{"formula": "orthorhombic ZnIn26Sn5BPd6", "sg": "Amm2", "xc": "ML-DFT-r2SCAN", "elastic tensor component C44 [GPa]": 20.3}